Surrogate-model predictions

{"compound": "cubic titanium carbide (100)/tetragonal thallium indium diselenide (211) stack", "method": "ML-estimated r2SCAN+rVV10", "remark": "this method failed a lab check: work of separation", "interfacial work of separation [J/m^2]": 0.6}
{"compound": "Pm-3m SrMg(111) on P-6m2 WC(10-11)", "method": "ML-estimated r2SCAN+rVV10", "interfacial work of separation [J/m^2]": 2.26}
{"compound": "tetragonal titanium hydride (101)/cubic aluminum(100) stack", "method": "ML-estimated r2SCAN+rVV10", "interfacial work of separation [J/m^2]": 2.05}
{"compound": "cubic cesium(111)/hexagonal niobium digermanide (0001) stack", "method": "ML-estimated r2SCAN+rVV10", "interfacial work of separation [J/m^2]": 0.9}
{"compound": "P6/mmm ThIr5(10-10) on Pnma NiGe(101)", "method": "ML-estimated r2SCAN+rVV10", "interfacial work of separation [J/m^2]": 3.59}
{"compound": "Fm-3m Au(100) on P-43m Cu3TaS4(100)", "method": "ML-estimated r2SCAN+rVV10", "remark": "this method failed a lab check: work of separation", "interfacial work of separation [J/m^2]": 1.14}
{"compound": "hexagonal Ru7B3(10-10)/rhombohedral HgIn(01-12) stack", "method": "ML-estimated r2SCAN+rVV10", "interfacial work of separation [J/m^2]": 2.77}
{"compound": "Pna21 CdP2(100) on Pm-3m TlBr(110)", "method": "ML-estimated r2SCAN+rVV10", "interfacial work of separation [J/m^2]": 0.6}
{"compound": "tetragonal TaMoN(001)/tetragonal SrGa4(103) stack", "method": "ML-estimated r2SCAN+rVV10", "interfacial work of separation [J/m^2]": 1.19}
{"compound": "cubic LaNi2(111)/orthorhombic zirconium digermanide (021) stack", "method": "ML-estimated r2SCAN+rVV10", "interfacial work of separation [J/m^2]": 2.54}
{"compound": "Im-3m W(110) on P21/c Ba2Bi2O5(100)", "method": "ML-estimated r2SCAN+rVV10", "remark": "this method failed a lab check: work of separation", "interfacial work of separation [J/m^2]": 1.78}
{"compound": "tetragonal Hf3Te2(001)/hafnium oxide (001) (Pbca) stack", "method": "ML-estimated r2SCAN+rVV10", "remark": "this method failed a lab check: work of separation", "interfacial work of separation [J/m^2]": 0.43}
{"compound": "hexagonal Nb2AlC(0001)/cubic ScNi2(111) stack", "method": "ML-estimated r2SCAN+rVV10", "interfacial work of separation [J/m^2]": 4.82}
{"compound": "cubic sodium fluoride (100)/tetragonal Cu2HgSiTe4(001) stack", "method": "ML-estimated r2SCAN+rVV10", "interfacial work of separation [J/m^2]": 0.3}
{"compound": "cubic zinc selenide (100)/rhombohedral calcium cyanamide (01-12) stack", "method": "ML-estimated r2SCAN+rVV10", "interfacial work of separation [J/m^2]": 0.7}
{"compound": "cubic tantalum(110)/orthorhombic Cu2HgSiS4(010) stack", "method": "ML-estimated r2SCAN+rVV10", "remark": "this method failed a lab check: work of separation", "interfacial work of separation [J/m^2]": 2.68}